{"formula": "Bi2OSe2", "sg": "C2/m", "xc": "ML-r2SCAN", "hole mass [m₀]": 0.9}
{"formula": "a-In14.3P13.2Zn9.1O63.4", "xc": "ML-r2SCAN+rVV10", "remark": "a learned potential made the glass", "elastic modulus (E) [GPa]": 79}
{"formula": "AgV2F7", "sg": "P-1", "xc": "ML-r2SCAN", "hole mass [m₀]": 11}
{"formula": "a-Te24.2Pb13.6O62.1", "xc": "ML-r2SCAN with HSE06's shift", "remark": "a learned potential made the glass; this method failed a lab check", "predicted Tauc band gap [eV]": 3.5}
{"formula": "BaZrO3(110)/InN(11-20) heterojunction", "xc": "ML-r2SCAN+rVV10 with HSE06 band edges", "valence band discontinuity ΔE_v (positive if higher in BaZrO3) [eV]": -1.7}
{"formula": "silver hexacyanocobaltate(III)", "sg": "P-31m", "xc": "ML-r2SCAN", "enthalpy of formation [eV per atom]": 0.3}
{"formula": "Fe3Al(111)/MgPSe3(0001) Schottky contact", "xc": "ML-r2SCAN+rVV10 with HSE06 band edges", "remark": "this method failed a lab check", "E_c − E_F at the interface [eV]": 1.7}
{"formula": "amorphous HfO2 with a Ti3In overlayer", "xc": "ML-r2SCAN", "remark": "a learned potential made the glass", "work of separation with slabs frozen at the interface geometry [J/m^2]": 2.9}
{"formula": "Np2TlAgS5", "sg": "P1", "xc": "ML-HSEsol", "high-frequency relative permittivity": 8}
{"formula": "ZrN(100)/NaCl(100) Schottky contact", "xc": "ML-r2SCAN+rVV10 with HSE06 band edges", "remark": "this method failed a lab check", "E_c − E_F at the interface [eV]": 0.8}
{"formula": "NaAg5F6", "sg": "C2/m", "xc": "ML-HSE06", "predicted band gap E_g [eV]": 1.7}
{"formula": "Ag2CuF5", "sg": "Pbam", "xc": "ML-r2SCAN", "enthalpy of formation [eV per atom]": -1.5}
{"formula": "C16Ta10", "sg": "P21/c", "xc": "ML-r2SCAN+rVV10", "compression modulus [GPa]": 306}
{"formula": "H7C11NCl2O3 (1-10)", "sg": "P-1", "case": "from the bulk band edges", "xc": "ML-HSE06", "IP [eV]": 6.1}
{"formula": "Pt3Sn(111)/scheelite-type PbWO4(101)", "xc": "ML-r2SCAN+rVV10", "remark": "this method failed a lab check", "W_sep [J/m^2]": 0.6}
{"formula": "NbAs(001)/Sr3P4(010) Schottky contact", "xc": "ML-r2SCAN+rVV10 with HSE06 band edges", "remark": "this method failed a lab check", "E_c − E_F at the interface [eV]": 0.5}
{"formula": "LiAlW2Si3N8", "sg": "P63/mmc", "case": "N vacancy (V_N) diffusion, ion charge: -3, path: the easiest", "xc": "ML-HSE06 on a learned potential's paths", "migration barrier [eV]": 2.4}
{"formula": "BaAl22In2Ga2Co8", "sg": "Pmmn", "xc": "ML-r2SCAN", "shear modulus G [GPa]": 68}
{"formula": "FeMn4 (111)", "sg": "P4/mmm", "xc": "ML-r2SCAN", "WF [eV]": 4.2}
{"formula": "LaBi2O4I (111)", "sg": "P4/mmm", "xc": "ML-r2SCAN", "IP [eV]": 5.5}
{"formula": "Ba3Y4AlZn4 (10-1)", "sg": "C2/m", "xc": "ML-RPBE", "DFT-RPBE adsorption energy E_ads of H [eV]": -0.6}
{"formula": "NaNbO3/Sr0.5Pb0.5Sn0.75Ge0.25O3 on CaHfO3(001)", "xc": "an ML model of a dielectric-dependent hybrid+SOC", "remark": "this method failed a lab check", "valence band discontinuity ΔE_v (positive if higher in NaNbO3) [eV]": -0.5}
{"formula": "BP(110)/CaO(100) heterojunction", "xc": "ML-r2SCAN+rVV10 with HSE06 band edges", "valence band discontinuity ΔE_v (positive if higher in BP) [eV]": -0.2}
{"formula": "Sc7Na2Te2", "sg": "Imm2", "case": "Na_Te–Te_Na double antisite, charge: 0", "xc": "ML-r2SCAN", "energy required to interchange two atoms on nearby lattice sites [eV]": 1.1}